Surrogate-model predictions

crystal; symmetry; system; functional; remark; trap level E_t − E_v (5-/7-) [eV]
polar orthorhombic HfO2; Pca21; C–Na defect pair (C(Hf)–Na(Hf)); estimated HSE06; shallow levels aren't counted; 5.53